Estimates from a network trained on simulations (not simulated directly)

We ran ML-r2SCAN+rVV10 with HSE06 band edges on europium incorporated on the mercury sublattice in mercury beryllium telluride (Hg2BeTe3) (space group Cmc21, orthorhombic) (at the defect's most favorable μ limit) (remark: further charges may be stable) and found that its ΔH_f (E_F = E_VBM + E_g/2) is 1.18 eV.